In place of calculations or measurements, all entries below give a machine-learned model's estimate of what the named method would yield. Some random noise has been added.

Surrogate HSE06 predicts the interstitial binding energy (relative to the existing neutral cluster and a distant neutral interstitial, positive if bound) for interstitial vanadium attached to a vacancy whose nearest neighbours include four Al in germanium to be about 2.4 eV.
For Ge substituting for Si in the first coordination shell of Y occupying one Si site in Si, the defect binding energy (pair and separate parts all uncharged, positive means bound) expected from surrogate HSE06 is 0.27 eV.
For a system consisting of interstitial Al trapped by the vacancy-dopant cluster TeV in Ge (Fd-3m), the surrogate HSE06 interstitial detachment energy (cost of moving the added interstitial far from the cluster, all species neutral) is about 4.8 eV.
The surrogate HSE06 defect-defect binding energy for an interstitial Zr atom and substitutional vanadium on neighbouring sites in Si (remark: all defects neutral) is 2.3 eV.
The interstitial trapping energy (energy before capture minus energy after, neutral charge states throughout) that surrogate HSE06 assigns to a single Pd interstitial added to a monovacancy with two Ge substituted in its first shell in silicon is 3.7 eV.
With the surrogate HSE06 functional, the binding energy (drop in energy from two distant neutral defects to one neutral pair) for Zn substituting for Ge paired with Au on a host lattice site at nearest-neighbour distance in Ge (Fd-3m) works out to 0.87 eV.
With exchange and correlation described by surrogate HSE06, the interstitial detachment energy (cost of moving the added interstitial far from the cluster, all species neutral) for an interstitial Nb atom attached to a single In4V defect in Si is 0.97 eV.
